# Neural-network predictions for known or invented materials (not calculations)

When MgScAl₃CdAg₅ [R3m] is calculated with ML-r²SCAN, the ε2^inter(1.25 eV) is 23.5.
When GeAsTe₂ [Pmmm] is calculated with ML-r²SCAN+rVV10, the ε2^inter(1.25 eV) is 57.7.
When Ba₈Pt₃Au₂ [C2/m] is calculated with ML-r²SCAN, the ε2^inter(1.25 eV) is 18.8.
When LaPt₄As₃ [P4/mmm] is calculated with ML-r²SCAN, the ε2^inter(1.25 eV) is 22.0.
When Zr₅Nb₁₀Si₁₂W₅ [Fmmm] is calculated with ML-r²SCAN, the ε2^inter(1.25 eV) is 32.2.
When La₂Pt₅Ga₄ [Fmmm] is calculated with ML-r²SCAN, the ε2^inter(1.25 eV) is 24.8.
We ran ML-r²SCAN on Y₂CuSi₃Ni₂Pt₂ [P6/mmm] and found that its ε2^inter(1.25 eV) is 19.3.
When Hf2MgScV6MoRh5 [P4/mmm] is calculated with ML-r²SCAN, the ε2^inter(1.25 eV) is 43.4.
We ran ML-r²SCAN on Pt₂NiSi [Fmmm] and found that its ε2^inter(1.25 eV) is 38.6.
When Ba3TiCa4 [Cm] is calculated with ML-r²SCAN, the ε2^inter(1.25 eV) is 20.9.
We ran ML-r²SCAN on PtPdAl₂ [P4/mmm] and found that its ε2^inter(1.25 eV) is 3.14.
When TiBi₁₂ [Im3̄] is calculated with ML-r²SCAN, the ε2^inter(1.25 eV) is 53.8.